A fitted model's guesses for materials that may not exist (not calculations).

compound & space group & functional & index of refraction at 589 nm \\
\hline
Ba$_{3}$NaNbO$_{6}$ & R$\bar{3}$c & ML-r2SCAN shifted to the HSE06 gap & 2.02 \\
CGd$_{2}$N$_{2}$O$_{2}$ & P$\bar{3}$m1 & ML-r2SCAN shifted to the HSE06 gap & 2.01 \\
Cu6TiSi2S9 & Imm2 & ML-r2SCAN shifted to the HSE06 gap & 3.43 \\
Ge$_{2}$Np$_{3}$O$_{22}$Pd$_{3}$Th$_{6}$ & C2/m & ML-r2SCAN shifted to the HSE06 gap & 2.42 \\
KBaAuTe & P4/nmm & ML-r2SCAN shifted to the HSE06 gap & 3.25 \\
B$_{2}$FrO$_{4}$SY & C2/c & ML-r2SCAN shifted to the HSE06 gap & 1.82 \\
CuF$_{3}$Li & Immm & ML-r2SCAN shifted to the HSE06 gap & 1.52 \\
Br$_{5}$In$_{3}$Li$_{2}$PdTe$_{4}$ & P$\bar{1}$ & ML-r2SCAN+rVV10 shifted to the HSE06 gap & 2.91 \\
TaVO4 & P21/m & ML-r2SCAN+U shifted to the HSE06 gap & 2.23 \\
NaSb3Te2 & P-3m1 & ML-r2SCAN shifted to the HSE06 gap & 5.26 \\
C$_{10}$H$_{8}$Cu$_{3}$ClN$_{2}$O$_{4}$S$_{2}$ & C2/c & ML-r2SCAN+rVV10 shifted to the HSE06 gap & 2.14 \\
DyGe8B4H8N3O12 & P-1 & ML-r2SCAN+rVV10 shifted to the HSE06 gap & 1.88 \\